Machine-learning estimates, not calculations

ML-predicted HSE run on bixbyite In2O3 (space group Ia-3), Zn on In's site next to interstitial Li finished: association energy (positive means attraction) for neutral pair from neutral constituents = 2.58 eV
estimated HSE run on monoclinic HfO2 (space group P21/c), Zr on Hf's site next to interstitial Cr finished: association energy (positive means attraction) for EF at the CBM = 0.11 eV
surrogate HSE run on h-boron nitride (space group No. 194), pair made of potassium in an interstitial position and fluorine on the nitrogen site (K_i–F_N) finished: association energy (positive means attraction) for EF at the CBM = 3.44 eV
ML-predicted HSE run on wurtzite aluminum nitride (space group No. 186), pair made of cobalt in an interstitial position and an aluminum-site vacancy (Co_i–V_Al) finished: association energy (positive means attraction) for neutral pair from neutral constituents = 6.88 eV